Estimates, from a fitted model

Columns: ML-estimated smallest direct gap [eV]; ML-estimated shear modulus [GPa]
SrCoCuSe<sub>3</sub>: 0.84, 22.1
CsFeO<sub>2</sub>: 3.64, 24.2
Eu<sub>2</sub>Ge<sub>2</sub>O<sub>7</sub>: 2.84, 51
Na<sub>3</sub>La<sub>2</sub>PrO<sub>6</sub>: 5.21, 42.8
Ba2Sn2Bi2SO12: 4.37, 36.7
K2SiS3: 4.12, 9.1
NdGa<sub>2</sub>N<sub>3</sub>: 3.27, 81
GaP<sub>0.96</sub>N<sub>0.04</sub>: 2.23, 55
Al<sub>4</sub>GeC<sub>4</sub>: 2.87, 105
ErSBr: 4.09, 16.3
Li0.95Ag0.05BeAs: 1.89, 44.0
Al<sub>2</sub>GePbSe<sub>6</sub>: 2.26, 16.5
SrCu<sub>2</sub>GeO<sub>4</sub> (Ama2): 2.43, 35.6
GeZnSe<sub>3</sub>: 2.20, 18.3
Tl<sub>9</sub>ErS<sub>6</sub>: 1.34, 11.1
Ca<sub>3</sub>HoN<sub>3</sub>: 2.14, 50.1
Cs<sub>3</sub>SbO<sub>8</sub>: 4.83, 10.6
CuBiMo<sub>2</sub>O<sub>8</sub>: 1.66, 37.1
Hg<sub>0.88</sub>Cd<sub>0.12</sub>Se: 0.40, 15.0
Ba<sub>0.83</sub>Sr<sub>0.17</sub>TiS<sub>3</sub>: 0.82, 28.1
Mg<sub>6</sub>Te<sub>9</sub>P<sub>10</sub>Bi<sub>12</sub>: 0.62, 17.7
Sr<sub>0.5</sub>Ca<sub>4.5</sub>Al<sub>6</sub>O<sub>14</sub>: 6.12, 42.9
Er<sub>2</sub>Ge<sub>2</sub>O<sub>6.72</sub>Se<sub>0.28</sub> (Fd-3m): 4.95, 100
Sn0.016Ge0.916Si0.066C0.002: 0.85, 48.3